Properties predicted by machine learning for materials that may not exist.

ML-r²SCAN+rVV10 with HSE06 band edges gives P63/mmc K3As(10-10) on 6H SiC(0001)B a band offset VBM(film) − VBM(substrate) of 0.36 eV.
ML-r²SCAN+rVV10 with HSE06 band edges predicts that a hexagonal SrIn2P2 (10-10)/rhombohedral Sr2NBr (10-14) heterostructure has a band offset VBM(film) − VBM(substrate) of 1.84 eV.
ML-r²SCAN+rVV10 with HSE06 band edges gives P41212 TeO2(100) on Pnna GeAsSe(001) a band offset VBM(film) − VBM(substrate) of -0.36 eV.
ML-r²SCAN+rVV10 with HSE06 band edges predicts that an orthorhombic ScAlN2 (100) [wurtzite (11-20)]/trigonal GeO2 (10-10) heterostructure has a band offset VBM(film) − VBM(substrate) of 2.50 eV.
ML-r²SCAN+rVV10 with HSE06 band edges predicts that an orthorhombic RuSb2 (010)/monoclinic ZrS3 (001) heterostructure has a band offset VBM(film) − VBM(substrate) of 0.98 eV.
ML-r²SCAN+rVV10 with HSE06 band edges predicts that Fd-3m Y2Ti2O7(100) on R-3c LaAlO3(01-12) has a band offset VBM(film) − VBM(substrate) of -0.94 eV.
ML-r²SCAN+rVV10 with HSE06 band edges predicts that a hexagonal BeO (10-10)/hexagonal GaS (0001) heterostructure has a band offset VBM(film) − VBM(substrate) of -2.32 eV.
ML-r²SCAN+rVV10 with HSE06 band edges predicts that an orthorhombic MoO3 (100)/cubic Si (110) heterostructure, fit 3 has a band offset VBM(film) − VBM(substrate) of -2.38 eV.
ML-r²SCAN+rVV10 with HSE06 band edges gives I-42m Zr3GeO8(101) on P-3m1 BaMg2Sb2(0001) a band offset VBM(film) − VBM(substrate) of -3.90 eV.
ML-r²SCAN+rVV10 with HSE06 band edges predicts that an orthorhombic Sr2Si (100)/tetragonal CuInSe2 (103) heterostructure has a band offset VBM(film) − VBM(substrate) of 0.32 eV.
ML-r²SCAN+rVV10 with HSE06 band edges predicts that a tetragonal LaOBr (001)/orthorhombic BaPdS2 (110) heterostructure, fit 2 has a band offset VBM(film) − VBM(substrate) of -3.43 eV.
ML-r²SCAN+rVV10 with HSE06 band edges predicts that Fm-3m LiF(100) on Cmc21 Ag5SbS4(010) has a band offset VBM(film) − VBM(substrate) of -3.31 eV.
ML-r²SCAN+rVV10 with HSE06 band edges gives Pm-3m RbMnF3(100) on Immm LiC(101) a band offset VBM(film) − VBM(substrate) of 0.29 eV.
ML-r²SCAN+rVV10 with HSE06 band edges predicts that a cubic ErAuSn (100)/tetragonal TeO2 (101) heterostructure (remark: 4f levels left out) has a band offset VBM(film) − VBM(substrate) of 3.21 eV.
ML-r²SCAN+rVV10 with HSE06 band edges predicts that a rhombohedral BaTiO3 (11-20)/cubic LaN (100) heterostructure has a band offset VBM(film) − VBM(substrate) of -3.05 eV.
ML-r²SCAN+rVV10 with HSE06 band edges predicts that an orthorhombic BaTiO3 (100)/cubic NaF (100) heterostructure, fit 2 has a band offset VBM(film) − VBM(substrate) of 2.39 eV.
ML-r²SCAN+rVV10 with HSE06 band edges predicts that a tetragonal Cs2HgO2 (001)/orthorhombic Ta3N5 (001) heterostructure has a band offset VBM(film) − VBM(substrate) of -1.58 eV.
ML-r²SCAN+rVV10 with HSE06 band edges gives P-3m1 Cs2PtC2(11-20) on Pbca HfO2(010) a band offset VBM(film) − VBM(substrate) of 3.95 eV.
ML-r²SCAN+rVV10 with HSE06 band edges gives R-3m Sb2Te3(0001) on F-43m CdS(111)A a band offset VBM(film) − VBM(substrate) of 0.62 eV.
ML-r²SCAN+rVV10 with HSE06 band edges predicts that a cubic RbGeI3 (110)/orthorhombic Si2CN4 (100) heterostructure has a band offset VBM(film) − VBM(substrate) of 2.69 eV.
ML-r²SCAN+rVV10 with HSE06 band edges predicts that a cubic InSb (110)/orthorhombic CaZrO3 (100) heterostructure, fit 2 has a band offset VBM(film) − VBM(substrate) of 3.59 eV.
ML-r²SCAN+rVV10 with HSE06 band edges gives Fm-3m KF(100) on P42/mnm TiO2(100) a band offset VBM(film) − VBM(substrate) of 0.19 eV.
ML-r²SCAN+rVV10 with HSE06 band edges predicts that an orthorhombic BaSiN2 (010)/cubic InP (110) heterostructure has a band offset VBM(film) − VBM(substrate) of 1.03 eV.
ML-r²SCAN+rVV10 with HSE06 band edges gives a cubic ZrO2 (110)/tetragonal ZnSiAs2 (110) heterostructure a band offset VBM(film) − VBM(substrate) of -3.60 eV.